Wherever a method is named below, the value is a machine-learned estimate of what it would give, not a calculation or measurement. Some random noise has been added.

For the nearest-neighbour pair of an interstitial B atom and the Zn interstitial in Ge, the association energy (energy released on pairing, with all species neutral) at the estimated HSE06 level of theory is 1.9 eV.
With exchange and correlation described by estimated HSE06, the interstitial-to-cluster binding energy for one Mo atom in an interstitial position bound to a complex of one vacancy and one B on adjoining lattice sites in Ge (remark: all defects neutral) is 3.77 eV.
Result for F at an interstitial site and vanadium on the Si sublattice in adjacent positions in the Si (Fd-3m) lattice (remark: all defects neutral), estimated HSE06 level, defect-pair binding energy: 2.03 eV.
In this work, the pair stabilization energy (energy saved by combining two neutral defects into a neutral complex) for Sr at a site normally held by Ge and Zr at an interstitial site in adjacent positions in the Ge lattice at the estimated HSE06 level is 2.5 eV.
Property: association energy (energy released on pairing, with all species neutral); system: a complex of substitutional Se on the Si site and an extra F atom between lattice sites at nearest-neighbour separation in SiGe (F-43m); estimated HSE06 value: 1.52 eV.
